CsAgThS3 (Ibam, #72) by ML-r2SCAN+rVV10 (remark: without LO-TO splitting) → ω_max(Γ) 312 cm-1
normal spinel magnesium indium sulfide by ML-r2SCAN (remark: without LO-TO splitting) → ω_max(Γ) 357 cm-1
NiSb2F8 (C2/c, #15) by ML-r2SCAN+U (remark: without LO-TO splitting) → ω_max(Γ) 595 cm-1
CaAg2GeS4 (I222) by ML-r2SCAN (remark: without LO-TO splitting) → ω_max(Γ) 384 cm-1
Mg21Mn2V6NiO30 (Fmm2) by ML-r2SCAN+U (remark: without LO-TO splitting) → ω_max(Γ) 656 cm-1
BaZr(BO3)2 (R-3) by ML-r2SCAN (remark: without LO-TO splitting) → ω_max(Γ) 1264 cm-1
dicobalt silicide (Pnma, #62) by ML-r2SCAN (remark: without LO-TO splitting) → ω_max(Γ) 419 cm-1
Ca3CdO4 (Cmmm, #65) by ML-r2SCAN (remark: without LO-TO splitting) → ω_max(Γ) 487 cm-1
Nb4Cd8InSbO22 (P-1, #2) by ML-r2SCAN (remark: without LO-TO splitting) → ω_max(Γ) 811 cm-1
HgInAlS4 (P-43m, #215) by ML-r2SCAN (remark: without LO-TO splitting) → ω_max(Γ) 432 cm-1
La8Mg9ZrTe2N14 (P-1) by ML-r2SCAN (remark: without LO-TO splitting) → ω_max(Γ) 655 cm-1
Tm4Sc2C9N18 (C2/m, #12) by ML-r2SCAN (remark: without LO-TO splitting) → ω_max(Γ) 2384 cm-1
CaPtOSe (Cmc2_1, #36) by ML-r2SCAN (remark: without LO-TO splitting) → ω_max(Γ) 522 cm-1
DyZn6In3FeO15 (Pnma, #62) by ML-r2SCAN (remark: without LO-TO splitting) → ω_max(Γ) 685 cm-1
CeScGe (I4/mmm) by ML-r2SCAN (remark: without LO-TO splitting) → ω_max(Γ) 223 cm-1
K2Ag2CeO4 (C2/m) by ML-r2SCAN (remark: without LO-TO splitting) → ω_max(Γ) 572 cm-1
AgSb2F7 (C2/c) by ML-r2SCAN (remark: without LO-TO splitting) → ω_max(Γ) 564 cm-1
La2WO6 (P-62c, #190) by ML-r2SCANh (remark: without LO-TO splitting) → ω_max(Γ) 867 cm-1
Cs3TaO3(O2) (Cm) by ML-r2SCAN (remark: without LO-TO splitting) → ω_max(Γ) 977 cm-1
BiGaO3 (P4mm, #99) by ML-r2SCAN (remark: without LO-TO splitting) → ω_max(Γ) 662 cm-1
BaNi2Si9 (P6/mmm) by ML-r2SCAN (remark: without LO-TO splitting) → ω_max(Γ) 457 cm-1
N3H13S2O8 (C2/c) by ML-r2SCAN (remark: without LO-TO splitting) → ω_max(Γ) 3442 cm-1
Rb4CaBr6 (R-3c, #167) by ML-r2SCAN+rVV10 (remark: without LO-TO splitting) → ω_max(Γ) 198 cm-1
Hf3Tl (Pm-3m, #221) by ML-r2SCAN (remark: without LO-TO splitting) → ω_max(Γ) 155 cm-1